Approximate values: calculated results with some random noise added.

The hole barrier from the first layer into the second for the CdSe₀.₀₆₂₅Te₀.₉₃₇₅/Hg₀.₅Cd₀.₅Te heterojunction, (001) orientation, at the in-plane lattice constant of CdTe, according to approximate HSE06 with spin–orbit coupling, is -0.44 eV.
What does approximate HSE06 give for the metastable transition level below conduction band (+1/0) of Hᵢ in β-Si₃N₄ (#176)? about 1.7 eV.
The approximate r2SCAN+rVV10 with HSE06 band edges number for the hole barrier from the lower sheet into the upper of the 2D heterostructure Ca(OH)₂/MoS₂ (remark: this method failed a lab check: barrier for holes) is about -0.09 eV.
Result for a Σ13(134) grain boundary in Rh with S in hole 3, approximate r2SCAN (Ansatz, on a learned potential's structure, mesh ang: 44) level, segregation energy per defect: -2.39 eV.
Question: For the (B_Be + B_Be) complex in wurtzite BeO (#186), what is the binding energy (positive if they attract) (B_Be(-1) + B_Be(+1) → B_Be–B_Be(0)) in approximate r2SCAN? Answer: 2.2 eV.
The approximate PBE0 binding energy (positive if they attract) (Ge_Al(+1) + Sc_Al(0) → Ge_Al–Sc_Al(+1)) for Ge on Al's site next to Sc on Al's site in wurtzite AlN (P63mc) is 0.1 eV.
